Task: estimate the ML-RPBE result for a (111)-oriented surface of L12 AuNi3.
Answer: adsorption energy of CO calculated with the RPBE functional -1.53 eV

Task: estimate the ML-r2SCAN result for Rh6Ni5Fe2Ga2Mn (P1, no. 1).
Answer: modulus of rigidity (G) 89 GPa

Task: estimate the ML-r2SCAN result for Zn15BaS16 (Pm, no. 6).
Answer: effective mass of holes 1.17 mₑ

Q: What does ML-r2SCAN+rVV10 give for non-crystalline Al37C37H7N19 (2.088 g/cm3) (remark: a learned potential made the glass)?
A: The Young's modulus (Y) is 157 GPa.

Q: What does ML-r2SCAN+rVV10 give for R-3m PtTe(0001) on P-6m2 NbN(10-12), fit 3 (remark: this method failed a lab check)?
A: The work of interfacial separation is 2.23 J m⁻².

Task: estimate the ML-r2SCAN result for TiNi on Si(111), with segregated S.
Answer: interfacial energy γ -0.54 J m⁻²

Task: estimate the ML-r2SCAN result for Ti3Mg5Ba (Cmcm, no. 63).
Answer: E_form 0.11 eV/atom

Task: estimate the ML-r2SCAN+rVV10 with HSE06 band edges result for a rhodium(111)/barium tungstate (001) (scheelite structure) stack.
Answer: n-type SBH 2.36 eV

Q: What does ML-HSE06 give for YSrLiI6 (P-31c, no. 163)?
A: The predicted bandgap is 4.09 eV.

Q: What does ML-r2SCAN give for a (101)-oriented surface of AlTm2O2 (I4/mmm, no. 139)?
A: The work function Φ is 3.11 eV.

Task: estimate the ML-r2SCAN+rVV10 result for Sc2Ba2S (I4/mmm).
Answer: predicted bandgap 0.00 eV

Task: estimate the ML model of a dielectric-dependent hybrid+SOC result for a BiGaO3/silver tantalate heterostructure, pseudomorphic on Ba0.5Pb0.5SnO3(001) (remark: this method failed a lab check).
Answer: valence band discontinuity ΔE_v (positive if higher in BiGaO3) 0.23 eV

Q: What does ML-r2SCAN with HSE06 band edges give for Pd3B on O-terminated diamond(111) (remark: this method failed a lab check)?
A: The n-type SBH is 3.49 eV.

Q: What does ML-r2SCAN+rVV10 give for a (100)-oriented surface of MnCd3Ca8Te12 (P1, no. 1)?
A: The E_surf is 0.50 J m⁻².

Task: estimate the ML-r2SCAN with hybrid band edges result for Sc0.9Dy0.1O1.5 in contact with ML molybdenum disulfide (remark: a learned potential made the glass; this method failed a lab check; 4f levels left out).
Answer: conduction band discontinuity ΔE_c (positive if higher in Sc0.9Dy0.1O1.5) 2.93 eV

Task: estimate the ML-HSE06 result for non-crystalline La0.33Ta0.26Al0.24Si0.17O1.845 (remark: a learned potential made the glass).
Answer: predicted band gap (tail states included) 5.31 eV